Estimated by a model fitted to DFT

compound	symmetry	case	functional	remark	result
monoclinic HfO2	#14	vacancy–N complex (Vac_O–N_i)	ML-estimated HSE	shallow levels aren't counted	ε(+3/+1) − Ev 1.59 eV
HfZrO4	Pc	Be on Hf's site next to Ta on Hf's site, an ordered alloy	ML-predicted HSE	shallow levels aren't counted	ε(+1/0) − Ev 1.12 eV